Calculated results with some random noise added

Within approximate HSE06, a complex of a C_O substitution and a vacant O site in polar orthorhombic HfO2 is found to have a binding energy (positive if they attract) (Fermi level at mid-gap) of 1.49 eV.